Machine-learning estimates, not calculations

Within estimated r2SCAN+rVV10, the trigonal Pr2O3(0001)/La2Pd2O5(100) interface is found to have a work of separation (WoS) of 1.32 J m⁻².
Pnnm Pd2B(101) on Pnma LaYO3(110) was studied in estimated r2SCAN+rVV10 (remark: this method failed a lab check: work of separation), where its work of separation (WoS) equals 1.15 J m⁻².